A fitted model's guesses for real and hypothetical materials (not first-principles results).

La<sub>2</sub>InO<sub>5</sub> (lanthanum indium oxide) (space group No. 1) was studied in ML-r²SCAN+U, where its single-crystal elastic constant C44 equals 43.6 GPa.

Within ML-r²SCAN, SrCaCu<sub>2</sub>Si<sub>2</sub> (strontium calcium copper silicide) (space group No. 164) is found to have a single-crystal elastic constant C44 of 30.8 GPa.

Within ML-r²SCAN, the La-Zn-Ni compound LaZn<sub>2</sub>Ni<sub>2</sub> (space group No. 12) is found to have a single-crystal elastic constant C44 of 38.1 GPa.

Ca<sub>2</sub>ZnP<sub>2</sub> (calcium zinc phosphide) (space group No. 156) was studied in ML-r²SCAN, where its single-crystal elastic constant C44 equals 33.2 GPa.

Within ML-r²SCAN, CaLaIr<sub>4</sub>Si<sub>4</sub> (calcium lanthanum iridium silicide) (space group No. 123) is found to have a single-crystal elastic constant C44 of 101.9 GPa.

Within ML-r²SCAN, the Ba-Mg-Al-Ru compound BaMgAl<sub>4</sub>Ru<sub>2</sub> (space group No. 38) is found to have a single-crystal elastic constant C44 of 29.1 GPa.

Within ML-r²SCAN+U and HSE06, Mn<sub>3</sub>CoHg<sub>12</sub>S<sub>16</sub> (manganese cobalt mercury sulfide) (space group No. 215) is found to have a single-crystal elastic constant C44 of 18.9 GPa.

Within ML-r²SCAN, TaMnAu5 (space group P4/mmm) is found to have a single-crystal elastic constant C44 of 57.7 GPa.

AlGaAg<sub>2</sub>S<sub>3</sub>O (space group No. 36) was studied in ML-r²SCAN, where its single-crystal elastic constant C44 equals 15.8 GPa.

Within ML-r²SCAN, Ce<sub>3</sub>Cd<sub>2</sub>As<sub>6</sub> (cerium cadmium arsenide) (space group No. 2) is found to have a single-crystal elastic constant C44 of 38.1 GPa.

the Ca-Y-Co-Al compound CaY<sub>2</sub>Co<sub>4</sub>Al<sub>2</sub> (space group No. 12) was studied in ML-r²SCAN, where its single-crystal elastic constant C44 equals 37.0 GPa.

Within ML-r²SCAN, Hf4GaCu3Pd3 (space group P2/m) is found to have a single-crystal elastic constant C44 of 58.2 GPa.

MgNb16Zn7Sn8 (space group Pnma) was studied in ML-r²SCAN, where its single-crystal elastic constant C44 equals 67.5 GPa.

ScErGe4 (space group Amm2) was studied in ML-r²SCAN, where its single-crystal elastic constant C44 equals 56.1 GPa.

Within ML-r²SCAN, Zr<sub>3</sub>ZnN (zirconium zinc nitride) (space group No. 63) is found to have a single-crystal elastic constant C44 of 78.9 GPa.

Cu<sub>8</sub>Ga<sub>2</sub>Ge (copper gallium germanide) (space group No. 12) was studied in ML-r²SCAN, where its single-crystal elastic constant C44 equals 63.2 GPa.